Values estimated by a neural network.

* C8H20Cl3AsBe (space group Immm): ML-r2SCAN with spin–orbit coupling VB spin-splitting coefficient α 0.0000 eV Å
* AgNb6NaO16 (space group Immm): ML-r2SCAN with spin–orbit coupling VB spin-splitting coefficient α 0.0000 eV Å
* Mg3Tl4F10 (space group I4/mmm): ML-r2SCAN with spin–orbit coupling VB spin-splitting coefficient α 0.0000 eV Å
* Dy12Ge5S28 (space group P1): ML-r2SCAN with spin–orbit coupling VB spin-splitting coefficient α 0.1060 eV Å
* C15H15ClTi4O4 (space group P-1): ML-r2SCAN with spin–orbit coupling VB spin-splitting coefficient α 0.0000 eV Å
* SrCeK2Br8 (space group P-1): ML-r2SCAN with spin–orbit coupling VB spin-splitting coefficient α 0.0000 eV Å
* KBe4Al3O9 (space group Pnma): ML-r2SCAN with spin–orbit coupling VB spin-splitting coefficient α 0.0000 eV Å
* PtCs6Na2O6 (space group R-3): ML-r2SCAN with spin–orbit coupling VB spin-splitting coefficient α 0.0000 eV Å
* KNa3Br4 (space group Fmmm): ML-r2SCAN with spin–orbit coupling VB spin-splitting coefficient α 0.0000 eV Å
* Rb3BAs2 (space group C2/c): ML-r2SCAN with spin–orbit coupling VB spin-splitting coefficient α 0.0000 eV Å
* Au8CaSr4Ba3Se16 (space group I222): ML-r2SCAN with spin–orbit coupling VB spin-splitting coefficient α 0.1892 eV Å
* CsTlO (space group P4/nmm): ML-r2SCAN with spin–orbit coupling VB spin-splitting coefficient α 0.0000 eV Å
* PuY3K3S8 (space group R-3m): ML-r2SCAN with spin–orbit coupling VB spin-splitting coefficient α 0.0000 eV Å
* Hf4Ag2Ca3O14 (space group C2/c): ML-r2SCAN with spin–orbit coupling VB spin-splitting coefficient α 0.0000 eV Å
* SnCdZrSe4 (space group Pnma): ML-r2SCAN with spin–orbit coupling VB spin-splitting coefficient α 0.0000 eV Å
* MgSeO3 (space group Pnma): ML-r2SCAN with spin–orbit coupling VB spin-splitting coefficient α 0.0000 eV Å